Compound	Symmetry	Functional	Result
trigonal CaBa3Ge2O8	P-3m1, No. 164	ML-HSE06 hybrid DFT	electronic part of the relative permittivity (εel) 3.3
rhombohedral gadolinium indate	R-3, No. 148	ML-r2SCAN meta-GGA	ε∞ (r2SCAN) 4.2
triclinic Cu4Mg35BaTe10S28	P1, No. 1	ML-HSE06 hybrid DFT	electronic part of the relative permittivity (εel) 4.5
triclinic InAl4Na3Si4O16	P-1, No. 2	ML-r2SCAN meta-GGA	electronic part of the relative permittivity (εel) 2.6
CaEu4F10	P21	ML-r2SCAN+U and HSE06	electronic part of the relative permittivity (εel) 2.5
orthorhombic CeScSr2S5	Cmc21, No. 36	ML-r2SCAN meta-GGA	electronic part of the relative permittivity (εel) 5.7
monoclinic VTaSb2O8	Pm, No. 6	ML-HSE06 hybrid DFT	electronic part of the relative permittivity (εel) 5.0
C17H10N2O4	P-1	ML-HSE06 hybrid DFT	electronic part of the relative permittivity (εel) 3.2
La3BiO6	Cmcm	ML-r2SCAN meta-GGA	electronic part of the relative permittivity (εel) 4.4
cubic Mg4Si6O6N6Te	P-43m, No. 215	ML-HSE06 hybrid DFT	electronic part of the relative permittivity (εel) 3.4
monoclinic InBe2Li4B3Se10	P21/c, No. 14	ML-r2SCAN meta-GGA	ε∞ (r2SCAN) 5.1
hexagonal Ta3TiCu3O11	P6322, No. 182	ML-HSE06 hybrid DFT	electronic part of the relative permittivity (εel) 5.5